Estimated by a model fitted to DFT

| formula | functional | remark | work of separation W_sep [J/m^2] |
|---|---|---|---|
| R-3m Pt2Te3(0001) on P63mc CdS(10-10) | estimated r²SCAN+rVV10 | this method failed a lab check: work of separation | 0.43 |
| Pm-3m PrCd (110) covered by Fm-3m Co (100) | estimated r²SCAN+rVV10 | - | 3.07 |
| Pnma Ca2Si (100) covered by P4/mcc NbTe4 (110) | estimated r²SCAN+rVV10 | this method failed a lab check: work of separation | 1.53 |
| P4/nmm PaAs2 (001) covered by Pmmn Cu3Sn (021) | estimated r²SCAN+rVV10 | - | 1.42 |
| I-4 Cu2ZnSnS4(100) on Pna21 CdP2(110) | estimated r²SCAN+rVV10 | - | 0.75 |
| I-42d CuGaS2 (101) covered by Cmcm SrSn (001) | estimated r²SCAN+rVV10 | this method failed a lab check: work of separation | 1.44 |
| Pm-3n Nb3Au(110) on F-43m BN(110) | estimated r²SCAN+rVV10 | this method failed a lab check: work of separation | 3.27 |
| Pm-3m PrMg (110) covered by Fm-3m Co2FeSi (100) | estimated r²SCAN+rVV10 | - | 2.92 |
| Pm-3m YPd3 (100) covered by P-62m TaN (11-20) | estimated r²SCAN+rVV10 | - | 3.02 |
| Cmcm CsCuO (010) covered by Pm-3m YZn (110) | estimated r²SCAN+rVV10 | this method failed a lab check: work of separation | 0.91 |
| Cmcm Zr3AlN(021) on P6/mmm AlB2(10-12) | estimated r²SCAN+rVV10 | - | 4.28 |
| I-42m Cu2HgGeS4 (001) covered by P4/mmm FePd (001) | estimated r²SCAN+rVV10 | this method failed a lab check: work of separation | 2.54 |
| I4/mcm Ir3Si (101) covered by P6_222 NbSi2 (10-10) | estimated r²SCAN+rVV10 | - | 4.26 |
| P63/mmc Re(0001) on Fm-3m Au(111) | estimated r²SCAN+rVV10 | - | 3.28 |
| Ibam Ba2ZnBi2 (110) covered by P6_3/mmc PtSb (10-10) | estimated r²SCAN+rVV10 | this method failed a lab check: work of separation | 0.85 |
| Pnma Mg2SiO4 (101) covered by Cmcm Sr3Sn2O7 (100) | estimated r²SCAN+rVV10 | - | 1.84 |
| Fm-3m CdO (100) covered by Pm-3m Ca3BiN (100) | estimated r²SCAN+rVV10 | - | 1.27 |
| Im-3m Ta (110) covered by Cmcm YGe (111) | estimated r²SCAN+rVV10 | - | 3.25 |
| Au (111) on a RuB2 (210) substrate | estimated r²SCAN+rVV10 | this method has passed no lab check, and failed one on pairs that react | 2.74 |
| R-3 CaPdF6 (01-12) covered by Pm-3m BaMoO3 (111) | estimated r²SCAN+rVV10 | this method failed a lab check: work of separation | 4.73 |
| Immm Ti3B4 (001) covered by Pm-3m TiRu (110) | estimated r²SCAN+rVV10 | - | 3.72 |
| P6_322 BaAl2O4 (10-10) covered by P6_3/mmc Cd (0001) | estimated r²SCAN+rVV10 | this method failed a lab check: work of separation | 0.74 |
| R-3 Y6WO12 (01-12) covered by Fm-3m NaF (100) | estimated r²SCAN+rVV10 | - | 0.78 |
| Fd-3m HfW2(111) on P63/mmc Mg(0001) | estimated r²SCAN+rVV10 | - | 3.65 |